Calculated results with some random noise added

monoclinic hafnium oxide (space group P2₁/c), La–N defect pair (La(Hf)–N(O))
functional: approximate HSE
remark: La_Hf–N_O(+2) has rearranged away from the named sites; the host may rearrange around La_Hf–N_O(+2); La_Hf–N_O(+1) has rearranged away from the named sites; the host may rearrange around La_Hf–N_O(+1)
(+1/+2) thermodynamic transition level above the valence band edge: 1.65 eV